Surrogate-model predictions for known or invented materials

* interface of In0.3125Ga0.6875As0.375Sb0.625 with Hg0.0625Zn0.9375S0.5625Te0.4375, (001) orientation, at the in-plane lattice constant of GaSb: ML-HSE06 + spin-orbit coupling (remark: this method failed a lab check) band offset CBM(Hg0.0625Zn0.9375S0.5625Te0.4375) − CBM(In0.3125Ga0.6875As0.375Sb0.625) 0.42 eV
* interface of In0.4375Al0.5625As0.375Sb0.625 with InxGa1−xSb (x = 0.5), (001) orientation, at the in-plane lattice constant of GaSb: ML-HSE06 + spin-orbit coupling (remark: this method failed a lab check) band offset CBM(In0.5Ga0.5Sb) − CBM(In0.4375Al0.5625As0.375Sb0.625) -0.22 eV
* interface of InxAl1−xN (x = 0.3125) with Mg0.125Cd0.125Zn0.75O, (0001) orientation, at the in-plane lattice constant of ZnO: ML-HSE06 + spin-orbit coupling (remark: this method failed a lab check) band offset CBM(Mg0.125Cd0.125Zn0.75O) − CBM(In0.3125Al0.6875N) -0.37 eV
* GaSb/In0.9375Ga0.0625As0.8125Sb0.1875 on InAs(001): ML-HSE06 + spin-orbit coupling (remark: this method failed a lab check) band offset CBM(In0.9375Ga0.0625As0.8125Sb0.1875) − CBM(GaSb) -0.89 eV
* interface of InxGa1−xN (x = 0.4375) with AlxGa1−xN (x = 0.125), (0001) orientation, at the in-plane lattice constant of Al0.5Ga0.5N: ML-HSE06 + spin-orbit coupling (remark: this method failed a lab check) band offset CBM(Al0.125Ga0.875N) − CBM(In0.4375Ga0.5625N) 1.18 eV
* interface of HgxZn1−xSe (x = 0.3125) with AlxGa1−xAs (x = 0.0625), (001) orientation, at the in-plane lattice constant of InP: ML-HSE06 + spin-orbit coupling (remark: this method failed a lab check) band offset CBM(Al0.0625Ga0.9375As) − CBM(Hg0.3125Zn0.6875Se) 0.26 eV
* interface of GaAs1−xPx (x = 0.6875) with ZnSe, (001) orientation, at the in-plane lattice constant of GaAs: ML-HSE06 + spin-orbit coupling (remark: this method failed a lab check) band offset CBM(ZnSe) − CBM(GaAs0.3125P0.6875) -0.10 eV
* interface of ZnTe with InxAl1−xAs (x = 0.8125), (001) orientation, at the in-plane lattice constant of GaSb: ML-HSE06 + spin-orbit coupling (remark: this method failed a lab check) band offset CBM(In0.8125Al0.1875As) − CBM(ZnTe) -1.32 eV
* interface of AlxGa1−xSb (x = 0.125) with CdxMg1−xSe (x = 0.6875), (110) orientation, at the in-plane lattice constant of Zn0.5625Mg0.4375Te: ML-HSE06 + spin-orbit coupling (remark: this method failed a lab check) band offset CBM(Cd0.6875Mg0.3125Se) − CBM(Al0.125Ga0.875Sb) -0.46 eV
* ZnO/In0.1875Al0.4375Ga0.375N on GaN(0001): ML-HSE06 + spin-orbit coupling (remark: this method failed a lab check) band offset CBM(In0.1875Al0.4375Ga0.375N) − CBM(ZnO) 0.32 eV
* interface of GaN with In0.125Al0.6875Ga0.1875N, (0001) orientation, at the in-plane lattice constant of ZnO: ML-HSE06 + spin-orbit coupling (remark: this method failed a lab check) band offset CBM(In0.125Al0.6875Ga0.1875N) − CBM(GaN) 0.44 eV
* interface of GaAs1−xPx (x = 0.5625) with AlAs, (001) orientation, at the in-plane lattice constant of In0.0625Ga0.9375P: ML-HSE06 + spin-orbit coupling (remark: this method failed a lab check) band offset CBM(AlAs) − CBM(GaAs0.4375P0.5625) -0.54 eV
* interface of In0.375Ga0.625As0.8125Sb0.1875 with InAs1−xPx (x = 0.5625), (001) orientation, at the in-plane lattice constant of CdS0.125Se0.875: ML-HSE06 + spin-orbit coupling (remark: this method failed a lab check) band offset CBM(InAs0.4375P0.5625) − CBM(In0.375Ga0.625As0.8125Sb0.1875) 0.10 eV
* interface of InAs1−xPx (x = 0.875) with InAs1−xPx (x = 0.625), (001) orientation, at the in-plane lattice constant of GaAs0.1875Sb0.8125: ML-HSE06 + spin-orbit coupling (remark: this method failed a lab check) band offset CBM(InAs0.375P0.625) − CBM(InAs0.125P0.875) -0.12 eV
* interface of InAs with In0.3125Al0.5Ga0.1875P, (001) orientation, at the in-plane lattice constant of InP: ML-HSE06 + spin-orbit coupling (remark: this method failed a lab check) band offset CBM(In0.3125Al0.5Ga0.1875P) − CBM(InAs) 0.72 eV
* interface of In0.0625Al0.8125Ga0.125As0.9375Sb0.0625 with InxGa1−xP (x = 0.375), (001) orientation, at the in-plane lattice constant of GaAs: ML-HSE06 + spin-orbit coupling (remark: this method failed a lab check) band offset CBM(In0.375Ga0.625P) − CBM(In0.0625Al0.8125Ga0.125As0.9375Sb0.0625) 0.04 eV
* interface of InAs with Al0.5Ga0.5As0.75Sb0.25, (001) orientation, at the in-plane lattice constant of GaAs: ML-HSE06 + spin-orbit coupling (remark: this method failed a lab check) band offset CBM(Al0.5Ga0.5As0.75Sb0.25) − CBM(InAs) 0.97 eV
* interface of Ge with AlAs1−xPx (x = 0.375), (110) orientation, at the in-plane lattice constant of GaAs: ML-HSE06 + spin-orbit coupling (remark: this method failed a lab check) band offset CBM(AlAs0.625P0.375) − CBM(Ge) -0.11 eV
* In0.3125Ga0.6875P/GaAs0.8125P0.1875 on GaAs(001): ML-HSE06 + spin-orbit coupling (remark: this method failed a lab check) band offset CBM(GaAs0.8125P0.1875) − CBM(In0.3125Ga0.6875P) -0.15 eV
* interface of InxGa1−xAs (x = 0.8125) with CdxMg1−xSe (x = 0.0625), (110) orientation, at the in-plane lattice constant of InP: ML-HSE06 + spin-orbit coupling (remark: this method failed a lab check) band offset CBM(Cd0.0625Mg0.9375Se) − CBM(In0.8125Ga0.1875As) 1.03 eV
* interface of AlAs1−xSbx (x = 0.75) with In0.8125Al0.1875As0.75P0.25, (001) orientation, at the in-plane lattice constant of AlSb: ML-HSE06 + spin-orbit coupling (remark: this method failed a lab check) band offset CBM(In0.8125Al0.1875As0.75P0.25) − CBM(AlAs0.25Sb0.75) -0.90 eV
* GaAs0.25Sb0.75/Ge on Si0.5Ge0.5(001): ML-HSE06 + spin-orbit coupling (remark: this method failed a lab check) band offset CBM(Ge) − CBM(GaAs0.25Sb0.75) -0.04 eV
* interface of GaSb with MgSe1−xTex (x = 0.75), (110) orientation, at the in-plane lattice constant of GaSb: ML-HSE06 + spin-orbit coupling (remark: this method failed a lab check) band offset CBM(MgSe0.25Te0.75) − CBM(GaSb) 0.66 eV
* Si/Si0.96875Ge0.03125 on GaAs(110): ML-HSE06 + spin-orbit coupling (remark: this method failed a lab check) band offset CBM(Si0.96875Ge0.03125) − CBM(Si) 0.02 eV